Surrogate-model predictions

1. FeAl₃Si₂ (001) [Pbcn]/CuAl (001) [C2/m] interface: ML-r2SCAN+rVV10 ideal work of separation (W_sep) 3.04 J/m2
2. magnesium (0001) [P6₃/mmc]/sodium sulfide (111) [Fm3̄m] interface: ML-r2SCAN+rVV10 (remark: this method failed a lab check: work of separation) ideal work of separation (W_sep) 0.32 J/m2